ML-r2SCAN+rVV10 predicts that Si–Lu–Ge–O glass (24.9 at.% Si, 4.8 at.% Lu, 4.4 at.% Ge and 65.9 at.% O) (remark: a learned potential made the glass) has a Young's modulus of 65 GPa.
ML-r2SCAN with HSE06 band edges gives the TaAl3/diamond (111) metal-semiconductor junction (remark: this method failed a lab check) an electron barrier of 4.37 eV.